Machine-learning estimates, not calculations

cubic RuAl(110) grown on tetragonal Ti4O5(101); ML-predicted r2SCAN+rVV10; interface separation energy 4.21 J/m²